# Machine-learning estimates for materials that may not exist (not first-principles results)

Calculations on P63mc MgTe(11-20) on Cc Cu2SiS3(010) with ML-r²SCAN+rVV10 (remark: this method failed a lab check) yield an interface separation energy of 0.41 J/m^2.
Calculations on a neutral Tc vacancy defect in Na1 O5 P1 Tc1 [C2/c, no. 15] (in the technetium-rich limit) with ML-DFT-r2SCAN yield a formation enthalpy of 5.28 eV.
Calculations on Mn2Zn3Cu9Ge [R3m] with ML-DFT-r2SCAN yield an estimated band gap of 0.00 eV.
With ML-r²SCAN+rVV10, we obtain for As1 N3 Sr2 [Cmce, no. 64] a bulk modulus of 104 GPa.
With ML-DFT-r2SCAN, we obtain for Cu1 O8 Tm1 W2 [P2/c, no. 13] (temperature: 300) a lattice contribution to the thermal conductivity at 300 K (directional average, single isotope per element, r2SCAN + BTE) of 1.56 W m⁻¹ K⁻¹.
Calculations on the crystalline Sr<sub>3</sub>ZrN<sub>4</sub>/a-HfO<sub>2</sub> interface with ML-DFT-r2SCAN (remark: a learned potential made the glass) yield an unrelaxed work of separation of 2.76 J/m^2.
With ML-r²SCAN with HSE06's shift, we obtain for amorphous As46Sb11Te25S18 (remark: a learned potential made the glass; this method failed a lab check) an estimated band gap energy by the Tauc method of 0.84 eV.
With ML-DFT-r2SCAN, we obtain for the crystalline NiRu/a-ZrO<sub>2</sub> interface (remark: a learned potential made the glass; this method failed a lab check) an EWF of 4.53 eV.
Calculations on Ir5 Ni20 Pd6 Rh9 [I4/mmm, no. 139] with ML-DFT-r2SCAN yield an estimated band gap of 0.00 eV.
With ML-DFT-r2SCAN, we obtain for amorphous Fe65Co17P14C4 (remark: a learned potential made the glass) a mass density ρ<sub>m</sub> of 7.41 g cm⁻³.
With ML-DFT-r2SCAN, we obtain for Ca1 Ni4 Y1 [F-43m, no. 216] a bulk modulus of 116 GPa.
With ML-DFT-r2SCAN, we obtain for MnFeSn [P-3m1] a Drude plasma frequency of 3.91 eV.
With ML-r²SCAN+rVV10, we obtain for a cubic Ti<sub>3</sub>AlN(111)/cubic TmTl(111) junction (remark: this method failed a lab check) an interface separation energy of 2.81 J/m^2.
Calculations on Bi1 Nb2 Ti3 [P-3m1, no. 164] with ML-DFT-r2SCAN yield an E<sub>f</sub> of -0.05 eV/atom.
Calculations on Ce(001) on CaCO3(10−14) (calcite structure) with ML-r²SCAN+rVV10 (remark: this method failed a lab check) yield a work of interfacial separation per unit area of 0.87 J/m^2.
With ML-DFT-r2SCAN, we obtain for the (11-20) surface of As3 Cu2 N1 Pb1 Te3 [R-3m, no. 166] a work function Φ of 4.70 eV.
Calculations on the GaGeS bilayer with ML-r²SCAN+rVV10 (remark: this method failed a lab check) yield a separation work of 0.253 J/m^2.
With ML-DFT-r2SCAN, we obtain for amorphous Si<sub>0.79</sub>Sc<sub>0.21</sub>O<sub>1.573</sub>N<sub>0.215</sub> (remark: a learned potential made the glass) an estimated gap with tail states of 3.61 eV.
With ML-DFT-r2SCAN, we obtain for the crystalline Hf<sub>3</sub>TaC<sub>4</sub>/a-Al<sub>2</sub>O<sub>3</sub> interface, with 4.5 interfacial O atoms per nm² (remark: a learned potential made the glass) an unrelaxed work of separation of 2.82 J/m^2.
With ML-RPBE, we obtain for the (0001) surface of Ge5 Pd3 Rh6 Sm3 Zr8 [P-6m2, no. 187] a H adsorption energy (RPBE) of -0.80 eV.
With ML-DFT-PBEsol, we obtain for Al1 Be1 Ga1 Se4 [P6<sub>3</sub>mc, no. 186] an E<sub>f</sub> of -0.66 eV/atom.
With ML-PBEsol with spin–orbit coupling, we obtain for AuSn4As2 [P-1] an electrical resistivity at 300 K of 33.5 μΩ-cm.
With ML-DFT-r2SCAN, we obtain for Lu17MnAl6O36 [P-1] a bulk modulus of 179 GPa.
With ML-DFT-r2SCAN, we obtain for the (104) surface of Ir1 Lu1 Ni1 Sb2 [P4/nmm, no. 129] a surface energy σ of 0.87 J/m^2.